# ML estimates for possibly hypothetical materials (not calculations)

ML-r²SCAN+rVV10 with HSE06 band edges run on MgCdGe2AsP3 in P1, O incorporated on the As sublattice (O_{As}), in the growth environment that most promotes this defect (remark: further charges may be stable) finished: defect formation energy at mid-gap = 2.7 eV